formula, space group, method, remark, estimated electronic band gap [eV]
Rb₂Co₅Si₂PbO₁₂, I4̄, ML-HSE, -, 3.13
calcium zinc zirconium nitride CaZnZr₂N₄, Cmcm, ML-HSE, -, 1.49
barium cerium tin oxide Ba₄CeSn₃O₁₂, C2/m, ML-HSE, -, 4.15
Cd₄As₂O, I4/mmm, ML-DD-r²SCANH with spin-orbit coupling, -, 0.26
sodium lithium hafnium oxide Na₂Li₂HfO₄, C2/m, ML-HSE, -, 5.18
AgGa3As2Se2, P-4m2, ML-DD-r²SCANH with spin-orbit coupling, -, 1.01
radium yttrium actinium oxide Ra₂YAcO₆, Fm3̄m, ML-HSE, -, 2.68
cadmium rhodium selenide CdRh₂Se₄, Fd3̄m, ML-HSE, -, 1.27
intermetallic VIr₂Zn, P4/mmm, ML-HSE, -, 0.00
Sr₁₀Ta₂P₅Au₃, P1̄, ML-HSE, -, 0.04
calcium samarium oxide CaSm₂O₄, Pbam, ML-HSE, 4f levels left out, 4.75
titanium tungsten oxide TiW₃O₈, P6₃mc, ML-HSE, -, 1.66